Learned estimates of DFT results for known or invented materials

hexagonal GaGeAsSe (P63mc) by ML-GW (G0W0 from r2SCAN) => estimated band-gap energy 1.40 eV
monoclinic C6H5Cu2N5 (P21/c) by ML-r2SCAN+rVV10 => effective hole mass 5.6 mₑ
Ir(001) on YTaO4(−111) by ML-r2SCAN+rVV10 (remark: this method failed a lab check) => work of separation 1.44 J/m2
orthorhombic Ta4In20Si13C2 (Amm2), (111) slab by ML-r²SCAN => work function Φ 4.21 eV
monoclinic KAgBiCl6 (C2) by ML-HSE06 => estimated band-gap energy 1.62 eV
monoclinic Sr3NiZrO6 (C2/c), temperature: 300 K by ML-r2SCAN+U => lattice thermal conductivity without isotope scattering 2.87 W/m-K
VBe2 (P63/mmc), (10-10) surface by ML-r²SCAN => work function Φ 4.29 eV
monoclinic InTaO4(110) grown on cubic ZnAl2O4(100) by ML-r2SCAN+rVV10 with HSE06 band edges => VBO (InTaO4 − ZnAl2O4) -0.17 eV
β-Al1.5In0.25Ga0.25O3/β-(Al0.625Ga0.375)2O3 interface on a (−201) β-Al0.25In0.25Ga1.5O3 substrate by an ML model of a dielectric-dependent hybrid + spin-orbit coupling (remark: this method failed a lab check) => VBO (β-Al1.5In0.25Ga0.25O3 − β-Al1.25Ga0.75O3) 0.06 eV
monoclinic NdY3S6 (P21/m), native yttrium interstitial by ML-r2SCAN+rVV10 with HSE06 band edges (remark: further charges may be stable; 4f levels left out) => (+1/0) level relative to the valence band maximum 1.74 eV
L12 VIr3(100) contact on cubic CaO(100) by ML-r2SCAN+rVV10 with HSE06 band edges (remark: this method failed a lab check) => barrier height ΦBn 1.53 eV
orthorhombic calcium zirconium trioxide (Pnma) by ML-TASK => estimated band-gap energy 5.33 eV
Ni with Mn in solid solution (800 K) by ML-r²SCAN => free energy change per solute atom on segregation from the bulk to grain boundaries -0.21 eV
In0.4375Ga0.5625As0.6875P0.3125/In0.4375Ga0.5625As0.8125P0.1875 interface on a (001) GaAs substrate by ML-HSE06 + spin-orbit coupling (remark: this method failed a lab check) => CBO (In0.4375Ga0.5625As0.8125P0.1875 − In0.4375Ga0.5625As0.6875P0.3125) -0.07 eV
monoclinic Na3LaU2Te6 (C2/m) by ML-GW (G0W0 from HSE06) => estimated band-gap energy 1.07 eV
Ge7Sn channel with a Hf2Y2O7 dielectric by ML-r2SCAN with hybrid band edges (remark: a learned potential made the glass; this method failed a lab check) => CBO (Hf2Y2O7 relative to Ge7Sn) 3.15 eV
cubic MgAl2O4(111) grown on tetragonal CaMoO4(112) by ML-r2SCAN+rVV10 with HSE06 band edges => VBO (MgAl2O4 − CaMoO4) 1.46 eV
orthorhombic BaCaMnS3 (Pnma) by ML-r²SCAN => estimated band-gap energy 1.95 eV
orthorhombic Al2Te2BrCl (P212121) by ML-r2SCAN+rVV10 => electron effective mass 0.53 mₑ
monoclinic Mn2Ni2Ge2Ir5Rh5 (P21) by ML-r²SCAN => ωp 2.55 eV
monoclinic SrGaH5 (P21/c), temperature: 300 K by ML-r²SCAN => lattice thermal conductivity without isotope scattering 1.66 W/m-K
KSn2Cl5 (I4/mcm), Cl vacancy by ML-r2SCAN+rVV10 with HSE06 band edges (remark: further charges may be stable) => (+1/0) level relative to the valence band maximum 2.77 eV
monoclinic Ba3Sr12Ti4Ge2N18 (C2/m), (001) slab by ML-r²SCAN => surface energy σ 0.82 J/m2
tetragonal magnesium monosulfide (P42/mnm), (001) slab, from the bulk band edges by ML-r²SCAN => ionization potential (IP) 6.66 eV
Ag2ZnIn2S5 (Cm), As on S's site by an ML model of the study of a defect (r2SCAN, against HSE06's band edges) (remark: further charges may be stable) => defect formation energy for a midgap Fermi level, minimized over the allowed atomic chemical potentials 0.88 eV
tetragonal CsAg2S2 (I4/mmm) by ML-r²SCAN => heat of formation -0.52 eV per atom
tetragonal CaTiPd6 (P4/mmm), (001) slab by ML-r²SCAN => surface energy σ 1.31 J/m2
Ca2RuIrSi2 (P-4m2) by ML-r²SCAN => ωp 3.36 eV
GeSb2As2P4 (P-3m1), Sb and Ge on each other's sites, charge: 0 by ML-r2SCAN+rVV10 => antisite pair formation energy (nearby sites) 0.43 eV
tetragonal TaAs(103) contact on wurtz-kesterite Ag2ZnSiS4(010) by ML-r2SCAN+rVV10 with HSE06 band edges (remark: this method failed a lab check) => barrier height ΦBn 1.47 eV
trigonal RbCaCeBr6 (P-31c) by ML-r2SCAN+U+rVV10 => electron effective mass 48 mₑ
monoclinic CuV2Br8·2H2O (C2/c) by ML-r2SCAN+U (remark: without LO-TO splitting) => highest optical phonon frequency at Γ 3367 cm^-1